Surrogate-model predictions

Mg₃P₂ (110)/LaYO₃ (100) junction
functional: ML-predicted r2SCAN+rVV10
work of separation (WoS): 1.75 J m⁻²

Ta₅Si₃ (211)/Ta₂Ni (101) junction
functional: ML-predicted r2SCAN+rVV10
work of separation (WoS): 4.62 J m⁻²

TaMoN (001)/MgPd (110) junction
functional: ML-predicted r2SCAN+rVV10
work of separation (WoS): 1.94 J m⁻²

Pm-3m AuZn(100) on I41/amd Sn(101)
functional: ML-predicted r2SCAN+rVV10
work of separation (WoS): 1.65 J m⁻²

P-6m2 TaN(10-11) on Fd-3m ZrMo2(100)
functional: ML-predicted r2SCAN+rVV10
work of separation (WoS): 4.29 J m⁻²

cubic C (111)/KCl (110) junction
functional: ML-predicted r2SCAN+rVV10
work of separation (WoS): 0.19 J m⁻²

Cr₂AlC (101̄0)/Pa (110) junction
functional: ML-predicted r2SCAN+rVV10
work of separation (WoS): 3.47 J m⁻²

VTc (100)/Ta₄N₅ (100) junction
functional: ML-predicted r2SCAN+rVV10
work of separation (WoS): 4.07 J m⁻²

Pm-3n V3Sn(111) on 4H SiC(10-10)
functional: ML-predicted r2SCAN+rVV10
remark: this method failed a lab check: work of separation
work of separation (WoS): 3.75 J m⁻²

Tc (0001)/Bi₂Ir₂O₇ (111) junction
functional: ML-predicted r2SCAN+rVV10
work of separation (WoS): 3.48 J m⁻²

HfMo₂ (111)/Hf₂N₂S (0001) junction
functional: ML-predicted r2SCAN+rVV10
remark: this method failed a lab check: work of separation
work of separation (WoS): 3.11 J m⁻²

Sn (100)/ZnO (112̄0) (wurtzite structure)
functional: ML-predicted r2SCAN+rVV10
remark: this method failed a lab check: a work of adhesion's change between two substrates
interfacial cleavage energy: 0.88 J m⁻²